# Values estimated by a neural network for real and hypothetical materials

| Formula | Theory | Remark | Formation energy per atom [eV per atom] |
|---|---|---|---|
| amorphous Al2O3-Y2O3-Ta2O5-P2O5 (molar ratio 60:34:4:2) | ML-r²SCAN+rVV10 | a learned potential made the glass | -3.44 |